# Neural-network predictions for materials that may not exist (not calculations)

Calculations on HfTa$_{7}$Al$_{12}$Ni$_{16}$ [R3m] with ML-r2SCAN meta-GGA yield a width of hyperbolic range of 0.00 eV. Calculations on Sr$_{2}$AsBiSb [Pmmn] with ML-r2SCAN+rVV10 yield a width of hyperbolic range of 0.80 eV. With ML-r2SCAN meta-GGA, we obtain for Y$_{3}$Au$_{2}$Zn$_{4}$ [C2/m] a width of hyperbolic range of 0.00 eV. Calculations on Sr$_{2}$In$_{7}$Sn [P$\bar{4}$m2] with ML-r2SCAN meta-GGA yield a width of hyperbolic range of 0.10 eV.